| Formula | Functional | Ideal work of separation (unrelaxed) [J m-2] |
|---|---|---|
| ML indium monoselenide/Td-MoTe2 interface | ML-r2SCAN+rVV10 | 0.2 |
| ML zirconium trisulfide/AuIn2(111) interface | ML-r2SCAN+rVV10 | 0.4 |
| ML gallium(II) sulfide/vanadium disulfide interface | ML-r2SCAN+rVV10 | 0.3 |
| ML zirconium trisulfide/Pt3Sn(111) interface | ML-r2SCAN+rVV10 | 0.9 |
| ML bismuth selenide/molybdenum(111) interface | ML-r2SCAN+rVV10 | 4.4 |
| ML bismuth selenide/CuZn(110) interface | ML-r2SCAN+rVV10 | 1.0 |
| ML molybdenum diselenide/cobalt disilicide (111) interface | ML-r2SCAN+rVV10 | 0.4 |
| ML bismuth telluride/tin(100) interface | ML-r2SCAN+rVV10 | 0.4 |